# ML estimates for real and hypothetical materials (not first-principles results)

Zr3Cr3Pd4Pt4 [I222]
functional: ML-r2SCAN
estimated energy gap: 0.00 eV

Al3Sc(111) on Zr-ended CaZrO3(010) (orthorhombic perovskite structure)
functional: ML-r²SCAN+rVV10 with HSE06 band edges
Φ_Bn: 1.63 eV

(001) Ni3SnBi surface [Pnma]
functional: ML-r²SCAN+rVV10
specific surface energy: 1.10 J/m^2

(010) Ba3Sr2Ti4O13 surface [Cmcm]
functional: an ML model of the study of adsorption in HSE06 (starting from r²SCAN's structures)
energy of adsorption of OH from the Heyd–Scuseria–Ernzerhof (HSE06) functional: 1.74 eV

ThGdPO3N2 [P21/c]
functional: ML-r2SCAN
E_form: -2.77 eV per atom

Co20Pd3Ga6 [P1]
functional: ML-r2SCAN
average linear thermal expansivity at T = 300 K: 13.1 10⁻⁶/K

Y9Sc2Ga13OsPt21 [Cm]
functional: ML-r2SCAN
estimated energy gap: 0.00 eV

tetragonal TiSb2(101) deposited on tetragonal Ba2ZnN2(001)
functional: ML-r²SCAN+rVV10 with HSE06 band edges
remark: this method failed a lab check
Φ_Bn: 0.54 eV

YOCl [P4/nmm], Zr on Y's site
functional: an ML model of the study of a defect (r²SCAN, against HSE06's band edges, with one trapped carrier's self-interaction removed)
remark: further charges may be stable
defect formation energy E_f (E_F at midgap, most favorable chemical potentials): -0.64 eV

Fe2ZrO5 [C2/c]
functional: ML-HSE06
ε_∞: 5.17

cubic BaMoO3(100)/cubic NiAl(110) stack
functional: ML-r²SCAN+rVV10
remark: this method failed a lab check
ideal work of separation: 1.79 J/m^2

NiPd4Cu3 [Im-3m]
functional: ML-r2SCAN
plasma energy: 4.92 eV

FeGa2N3 [Cmc21]
functional: ML-r2SCAN
ε_∞: 7.36

(02-21) Y3PaC4 surface [R-3m]
functional: ML-r²SCAN+rVV10
vacuum work function: 2.83 eV

Zr in Ru at 800 K
functional: ML-r2SCAN
ΔG_seg at grain boundaries: -0.61 eV

Y6Mo5Pb3N9 [Imm2]
functional: ML-r2SCAN
electron-phonon resistivity at 300 K: 54 micro-ohm cm